Machine-learning estimates, not calculations

monoclinic hafnium oxide, lutetium–vacancy complex (LuHf–VHf) | estimated HSE06 | association energy (neutral pair from neutral constituents, isolated defects minus complex) 0.87 eV
4H-silicon carbide [P6₃mc], nitrogen–zinc complex (NC–ZnC) | estimated HSE06 | association energy (N_{C} (q = +1) + Zn_{C} (q = 0) -> (N_{C}-Zn_{C}) (q = +1), isolated defects minus complex) 0.56 eV
wurtzite gallium nitride, lutetium–vacancy complex (LuGa–VN) | estimated HSE06 | association energy (Fermi level at the conduction band minimum, isolated defects minus complex) 0.88 eV
InGaZnO4 [P2/m], As on O's site next to Ge on Zn's site, an ordered alloy | ML-predicted HSE06 | association energy (As_{O} (q = 0) + Ge_{Zn} (q = +2) -> (As_{O}-Ge_{Zn}) (q = +2), isolated defects minus complex) 0.27 eV
carbon [Fd3̄m], gallium–hydrogen complex (Ga_{C}–Hᵢ) | surrogate HSE06 | association energy (Ga_{C} (q = -1) + Hᵢ (q = 0) -> (Ga_{C}-Hᵢ) (q = -1), isolated defects minus complex) -0.26 eV
sapphire (alumina), zinc–oxygen complex (Zn_{Al}–Oᵢ) | ML-estimated HSE06 | association energy (Zn_{Al} (q = +1) + Oᵢ (q = +1) -> (Zn_{Al}-Oᵢ) (q = +2), isolated defects minus complex) 0.37 eV
low quartz (silica), copper–nitrogen complex (Cuᵢ–Nᵢ) | surrogate HSE06 | association energy (Fermi level at the conduction band minimum, isolated defects minus complex) -0.1 eV
monoclinic zirconia, zirconium–hydrogen complex (Zr_{O}–Hᵢ) | estimated HSE06 | association energy (Fermi level at the host's own trapped hole's level, isolated defects minus complex) -0.62 eV
bixbyite indium oxide [Ia3̄], vacancy-assisted diffusion of substitutional nitrogen on oxygen sites, -1 charge state | estimated r2SCAN | migration barrier 2.32 eV
tetragonal SrTiO3 [I4/mcm], W on Ti's site next to interstitial H | ML-HSE06 | association energy (W_{Ti} (q = +2) + Hᵢ (q = +1) -> (W_{Ti}-Hᵢ) (q = +3), isolated defects minus complex) -0.04 eV
diamond cubic silicon [Fd3̄m], copper–lithium complex (Cuᵢ–Liᵢ) | ML-HSE06 | association energy (Cuᵢ (q = +1) + Liᵢ (q = +1) -> (Cuᵢ-Liᵢ) (q = +2), isolated defects minus complex) -0.23 eV
hexagonal lanthanum oxide, carbon–indium complex (CO–InLa) | ML-predicted HSE06 | association energy (C_{O} (q = -1) + In_{La} (q = 0) -> (C_{O}-In_{La}) (q = -1), isolated defects minus complex) 0.82 eV